Machine-learning estimates, not calculations

ML-estimated r2SCAN+rVV10 predicts that Fd-3m LaRh2(111) on F-43m CdTe(100) (remark: this method failed a lab check: work of separation) has a work of separation (WoS) of 1.97 J/m^2.
ML-estimated r2SCAN+rVV10 predicts that a film of Chevrel-phase Mo$_{3}$Te$_{4}$(10$\bar{1}$1) on B2 HoHg(110) has a work of separation (WoS) of 1.72 J/m^2.
ML-estimated r2SCAN+rVV10 gives a film of orthorhombic IrGe(011) on hexagonal MoN(10$\bar{1}$1) a work of separation (WoS) of 3.22 J/m^2.
ML-estimated r2SCAN+rVV10 gives a film of orthorhombic Ti$_{3}$B$_{4}$(001) on bct In(101) a work of separation (WoS) of 2.64 J/m^2.
ML-estimated r2SCAN+rVV10 gives Pnnm Pd2B(010) on I-42d CuGaS2(101) (remark: this method failed a lab check: work of separation) a work of separation (WoS) of 1.72 J/m^2.
ML-estimated r2SCAN+rVV10 gives Fm-3m Co2MnAl(100) on Pm-3m BaSnO3(110) (remark: this method failed a lab check: work of separation) a work of separation (WoS) of 2.63 J/m^2.
ML-estimated r2SCAN+rVV10 predicts that a film of orthorhombic IrSi(010) on orthorhombic CuSbS$_{2}$(001) (remark: this method failed a lab check: work of separation) has a work of separation (WoS) of 1.59 J/m^2.
ML-estimated r2SCAN+rVV10 gives a film of hexagonal NbB$_{2}$(0001) on cubic V$_{3}$Si(110) a work of separation (WoS) of 5.89 J/m^2.
ML-estimated r2SCAN+rVV10 gives P63/mmc Ho(0001) on Pbcn Mo2C(101) a work of separation (WoS) of 4.08 J/m^2.
ML-estimated r2SCAN+rVV10 gives a film of B2 TmTl(110) on monoclinic ScNbO$_{4}$(010) (remark: this method failed a lab check: work of separation) a work of separation (WoS) of 1.64 J/m^2.
ML-estimated r2SCAN+rVV10 gives Pd(111) in contact with Nb$_{2}$C(0001) (remark: this method has passed no lab check, and failed one on pairs that react) an interfacial cleavage energy of 5.4 J/m^2.
ML-estimated r2SCAN+rVV10 gives Os(0001) in contact with diamond-type C(110) (remark: this method failed its lab check) an interfacial cleavage energy of 4.95 J/m^2.
ML-estimated r2SCAN+rVV10 predicts that Ir(001) in contact with O-terminated PtCoO$_{2}$(0001) (remark: this method has passed no lab check, and failed one on pairs that react) has an interfacial cleavage energy of 2.85 J/m^2.
ML-estimated r2SCAN+rVV10 gives a film of trigonal SiTe$_{2}$(0001) on monoclinic Pt$_{5}$Se$_{4}$(001) a work of separation (WoS) of 0.63 J/m^2.
ML-estimated r2SCAN+rVV10 gives a film of cubic Cu$_{3}$Au(100) on hexagonal CdSe(10$\bar{1}$0) (remark: this method failed a lab check: work of separation) a work of separation (WoS) of 1.3 J/m^2.
ML-estimated r2SCAN+rVV10 gives a film of hexagonal Ti$_{2}$AlC(0001) on hcp Er(10$\bar{1}$0) a work of separation (WoS) of 3.01 J/m^2.